| compound | space group | system | functional | remark | result |
|---|---|---|---|---|---|
| Ba2TiS4 (barium titanium sulfide) | P21/m | - | ML-r2SCAN+rVV10 | - | bulk modulus 34.8 GPa |
| Rb2Cu(H2As2O7)2·2H2O | P-1 | neutral missing rubidium atom, Rb-rich | ML-r2SCAN | - | formation energy 5.02 eV |
| Ti3Te3Sb2 | R32 | - | ML-r2SCAN | - | bulk modulus 64 GPa |
| NaTaMoO6 (sodium tantalum molybdenum oxide) | C2/m | - | ML-r2SCANh | - | static dielectric constant 14.9 |
| amorphous Mn65Si35 oxynitride with 34% N | - | - | ML-r2SCAN | a learned potential made the glass | estimated gap with tail states 2.08 eV |
| amorphous gallium-germanium-tellurium-sulfur (8 at.% Ga, 19 at.% Ge, 23 at.% Te and 50 at.% S) | - | - | an ML model of a learned potential | - | density 3.62 g/cm³ |
| Ti10IrPd2Au4 | I-42d | (110) surface | ML-r2SCAN | - | surface energy 1.91 J/m² |
| ScVO4 | I41/amd | Zr on Sc's site | ML-r2SCAN with HSE06 band edges | further charges may be stable | transition level above valence band (0/-1) 4.39 eV |
| Au-Ga-Sn compound Au6GaSn2 | C2/m | - | ML-r2SCAN | - | plasma frequency 5.94 eV |
| Li6Be3(BO3)4 | R3c | - | ML-r2SCAN | - | static dielectric constant 5.69 |
| AuCu on InAs(001) | - | - | ML-r2SCAN with HSE06 band edges | this method failed a lab check | electron barrier -0.32 eV |
| a-Si38Ba2.4O22.1N37.5 | - | - | ML-r2SCAN+rVV10 | a learned potential made the glass | Young's modulus 163 GPa |
| La3Cu4Si4 (lanthanum copper silicide) | Immm | - | ML-r2SCAN | - | plasma frequency 2.96 eV |
| Tl2S2 (thallium sulfide) | P-62m | - | ML-r2SCAN and r2SCAN+rVV10 | - | electronic permittivity 8.5 |
| monolayer MoSe2 on WSi2(110) | - | - | ML-r2SCAN+rVV10 with HSE06 band edges | this method failed a lab check | electron barrier 0.60 eV |
| C12H19BiN2O4S | Pc | - | ML-HSE06 | - | estimated band gap 4.81 eV |